Surrogate-model predictions

crystal & space group & case & theory & remark & result \\
\hline
monoclinic ZrO2 & - & interstitial O neighboring a P-on-O substitution & ML-HSE06 & shallow levels aren't counted & transition level above valence band (-1/-3) 3.48 eV \\
ceria (CeO2) & Fm-3m, #225 & Ti-on-Ce substitution neighboring a Li-on-Ce substitution & surrogate HSE06 & shallow levels aren't counted & transition level above valence band (0/-1) 1.04 eV \\